{"compound": "amorphous SiO2/HfO2 with an oxide layer of 50% Gd and 50% Zr", "method": "ML-r2SCAN", "remark": "a learned potential made the glass; this method failed a lab check; the HfO2 is largely crystalline", "shift in threshold voltage [V]": -0.257}